This document contains no calculations or measurements, only machine-learned estimates of what each named method would give. Some random noise has been added.

We consider Ga on Si's site next to O on C's site in 3C-SiC (F-43m), for which the ML-estimated HSE06 hybrid DFT pair binding energy (positive means attraction) for neutral pair from neutral constituents is 2.8 eV.
According to ML-estimated HSE06 hybrid DFT, the pairing energy for neutral pair from neutral constituents (positive means attraction) for the Sr_{Si}–S_{i} center in beta-Si3N4 equals about 4.22 eV.
For the binding energy (positive if they attract) (between neutral defects) of Ag on In's site next to Ru on In's site in zinc-blende InP (F-43m), ML-estimated HSE06 hybrid DFT yields about 0.1 eV.
What does ML-estimated HSE06 hybrid DFT give for the pairing energy (neutral pair from neutral constituents, energy cost of separating the pair) of a defect pair of a B vacancy and a substitutional Ca impurity at the B site in h-BN? about 3.6 eV.
Note that the ML-estimated HSE06 hybrid DFT E_bind (energy cost of separating the pair) for neutral pair from neutral constituents for the Pd–vacancy complex (PdLa–VLa) in A-La2O3 is about -0.7 eV.
Note that the ML-estimated HSE06 hybrid DFT complex binding energy (neutral defects, energy released on pairing) for the complex formed by a Mo interstitial and a Hf interstitial in cubic diamond (C) is 4.5 eV.
ML-estimated HSE06 hybrid DFT predicts the E_bind (neutral defects, > 0 is attractive) for the Te_O–As_Ga complex in monoclinic Ga2O3 to be about -0.40 eV.
The ML-estimated HSE06 hybrid DFT result for the pairing energy for neutral defects (isolated defects minus complex) of a vanadium interstitial complexed with sodium substituting for silicon in β-Si3N4 (P63/m) is 5.9 eV.
For a Cr_{Ge}-S_{O} pair in α-quartz germanium oxide (P3_121), ML-estimated HSE06 hybrid DFT gives the binding energy (positive if they attract) (between neutral defects) as 1.0 eV.
ML-estimated HSE06 hybrid DFT | a pair made of a Cu interstitial defect and a Hf interstitial defect in ceria (cerium(IV) oxide) (Fm-3m) | binding energy E$_{b}$ for neutral pair from neutral constituents (positive = bound) | 0.4 eV
Using ML-estimated HSE06 hybrid DFT, we find that the association energy for neutral pair from neutral constituents (positive = bound) for an As-for-O substitution complexed with an interstitial Ag atom in rhombohedral lanthanum aluminium oxide (No. 167) is about 3.9 eV.
Estimated pairing energy for neutral defects (> 0 is attractive) for the Se-Mg pair (Se(As)–Mg(Ga)) in GaAs (ML-estimated HSE06 hybrid DFT): about 2.1 eV.
The short answer is that the ML-estimated HSE06 hybrid DFT association energy for neutral defects (isolated defects minus complex) for a pair made of an interstitial cobalt atom and a hydrogen-on-oxygen substitution (Co_i–H_O) in hafnium orthosilicate (HfSiO4) (I41/amd) is 3.42 eV.
Entry for a pair made of a substitutional Mn impurity at the Hf site and a substitutional W impurity at the Hf site in monoclinic HfO2: ML-estimated HSE06 hybrid DFT pair binding energy (neutral defects, > 0 is attractive) = 1.8 eV.
ML-estimated HSE06 hybrid DFT | Na_i–Al_i in 4H-silicon carbide (P6_3mc, No. 186) | binding energy of the complex for neutral pair from neutral constituents (energy cost of separating the pair) | 1.0 eV
